Surrogate-model predictions

Crystal  Symmetry  System  Method  Remark  Result
C  Fd-3m  interstitial K next to interstitial Li  estimated HSE06  -  complex binding energy ((K_i–Li_i)^{+2} formed from K_i^{+1} + Li_i^{+1}, energy cost of separating the pair) -0.53 eV
wurtzite ZnO  P63mc  Be on Zn's site next to Ge on Zn's site  ML-HSE06  shallow levels aren't counted  ε(+1/0) − Ev 2.49 eV
monoclinic ZrO2  P2_1/c  Zn-Sr pair (Zn_Zr–Sr_Zr)  ML-HSE06  shallow levels aren't counted  ε(-1/-2) − Ev 1.22 eV
tetragonal SnO  -  diffusion of interstitial vanadium, 1+ charge state  ML-estimated r2SCAN  -  migration barrier 0.81 eV
α-Al2O3  R-3c  F on O's site next to Sr on Al's site  surrogate HSE06  -  complex binding energy ((F_O–Sr_Al)^{+2} formed from F_O^{+1} + Sr_Al^{+1}, energy cost of separating the pair) 0.41 eV
SiC  P63mc  Mg migration by the interstitial mechanism, 4H, charge 0  surrogate r2SCAN  -  migration barrier 2.02 eV
diamond-cubic Ge  Fd-3m  P-Au pair (P_Ge–Au_Ge)  surrogate HSE06  -  complex binding energy ((Au_Ge–P_Ge)^{-1} formed from Au_Ge^{-2} + P_Ge^{+1}, energy cost of separating the pair) 0.91 eV
monoclinic HfO2  -  Mn-vacancy pair (Mn_i–V_O)  surrogate HSE06  shallow levels aren't counted  Ec − ε(+4/+3) 3.71 eV
alpha-quartz GeO2  P3_121  N-Br pair (N_O–Br_O)  surrogate HSE06  shallow levels aren't counted  ε(+2/+1) − Ev 0.83 eV
wurtzite GaN  P63mc  Y on Ga's site next to interstitial Co  surrogate HSE06  -  complex binding energy (neutral pair from neutral constituents, energy cost of separating the pair) 0.23 eV
HfZrO4  Pc  Ga on Hf's site next to P on Hf's site, an ordered alloy  ML-estimated HSE06  -  complex binding energy ((Ga_Hf–P_Hf)^{+1} formed from Ga_Hf^{0} + P_Hf^{+1}, energy cost of separating the pair) 0.56 eV
β-Ga2O3  -  Mo-Ca pair (Mo_Ga–Ca_Ga)  ML-estimated HSE06  -  complex binding energy ((Ca_Ga–Mo_Ga)^{+1} formed from Ca_Ga^{-1} + Mo_Ga^{+2}, energy cost of separating the pair) 0.91 eV
cubic ZnS  -  vacancy-Ge pair (V_Zn–Ge_Zn)  ML-HSE06  -  complex binding energy ((Ge_Zn–V_Zn)^{+2} formed from Ge_Zn^{+2} + V_Zn^{0}, energy cost of separating the pair) 0.56 eV
zinc-blende CdTe  -  diffusion of interstitial Sb, 1+ charge state  ML-estimated r2SCAN  -  migration barrier 0.56 eV
bixbyite In2O3  Ia-3  Nb on In's site next to a vacancy of O  estimated HSE06  -  complex binding energy ((Nb_In–V_O)^{+4} formed from Nb_In^{+2} + V_O^{+2}, energy cost of separating the pair) -1.28 eV
wurtzite AlN  -  Fe-As pair (Fe_Al–As_N)  ML-estimated HSE06  -  complex binding energy ((As_N–Fe_Al)^{+2} formed from As_N^{+2} + Fe_Al^{0}, energy cost of separating the pair) 1.22 eV
alpha-quartz SiO2  P3_221  H-Ga pair (H_i–Ga_Si)  ML-estimated HSE06  -  complex binding energy ((Ga_Si–H_i)^{0} formed from Ga_Si^{-1} + H_i^{+1}, energy cost of separating the pair) 1.81 eV
zinc-blende SiGe  F-43m  S-P pair (S_Ge–P_Ge), an ordered alloy  ML-estimated HSE06  -  complex binding energy ((P_Ge–S_Ge)^{+1} formed from P_Ge^{+1} + S_Ge^{0}, energy cost of separating the pair) 0.4 eV
ZrSiO4  I4_1/amd  Ge-As pair (Ge_Zr–As_O)  ML-estimated HSE06  -  complex binding energy (neutral pair from neutral constituents, energy cost of separating the pair) 1.32 eV
zinc-blende GaP  F-43m  vacancy-Mg pair (V_Ga–Mg_Ga)  ML-predicted HSE06  -  complex binding energy (neutral pair from neutral constituents, energy cost of separating the pair) 1.03 eV
bixbyite Sc2O3  -  Sc-Ga pair (Sc_O–Ga_Sc)  estimated HSE06  shallow levels aren't counted  Ec − ε(+1/0) 1.5 eV
zinc-blende AlAs  -  Cl-Al pair (Cl_As–Al_As)  ML-estimated HSE06  -  complex binding energy ((Al_As–Cl_As)^{0} formed from Al_As^{-1} + Cl_As^{+1}, energy cost of separating the pair) 1.38 eV
CuAu-I ordered GaInAs2  -  Nb-N pair (Nb_In–N_As), an ordered alloy  ML-estimated HSE06  shallow levels aren't counted  ε(+2/0) − Ev 0.09 eV
zinc-blende GaAs  F-43m  F-W pair (F_i–W_Ga)  ML-estimated HSE06  -  complex binding energy ((W_Ga–F_i)^{0} formed from W_Ga^{+1} + F_i^{-1}, energy cost of separating the pair) 0.63 eV